Compound  Space group  Case  Theory  Remark  Result
amorphous SiO$_2$/HfO$_2$ interface modified by an oxide layer of 50 at.% Al and 50 at.% Li on a cation basis  -  -  ML-DFT-r2SCAN  a learned potential made the glass; this method failed a lab check; the HfO2 is largely crystalline  threshold-voltage change (ΔV$_{TH}$) -0.511 V
Hf$_2$Ti$_9$SbO$_{24}$  P2, No. 3  -  ML-HSEsol  -  predicted E$_{gap}$ 1.63 eV
Ti$_3$WC$_4$  R$\bar{3}$m, No. 166  -  ML-DFT-PBEsol  -  intrinsic resistivity at 300 K 26.8 micro-ohm cm
Ba$_6$SbP$_3$  P2$_1$/m, No. 11  -  ML-HSE06 with spin-orbit coupling where it matters, over all directions  -  effective mass of electrons 0.59 m0
Ba$_3$Si$_2$S$_7$  P6$_3$, No. 173  -  ML-DFT-HSE06  -  predicted E$_{gap}$ 3.78 eV
CdGaSbSe  R3m  N on Se's site  ML-r2SCAN+rVV10 with HSE06 band edges  further charges may be stable  transition level ε(0/1-) measured from the VBM 0.01 eV
amorphous (BaO)$_{0.475}$(TiO$_2$)$_{0.287}$(Nb$_2$O$_5$)$_{0.105}$(ZrO$_2$)$_{0.133}$  -  -  ML-DFT-r2SCAN  a learned potential made the glass  low-frequency dielectric constant 16.6
Ca$_2$Hg$_2$Ti$_3$GeO$_{12}$  P2$_1$/c, No. 14  -  ML-HSE06, on the structure from r2SCAN  -  ion-clamped dielectric constant 5.26